Estimated by a model fitted to DFT

Ti₂O₃(112̄0) [R3̄c]/Ti₂O(101̄0) [P3̄m1] | ML-r2SCAN+rVV10 | ideal work of separation 3.5 J m-2
Mg(101̄1) [P6₃/mmc]/Li₃PO₄(101) [Pnma] | ML-r2SCAN+rVV10 (remark: this method failed a lab check: work of separation) | ideal work of separation 0.6 J m-2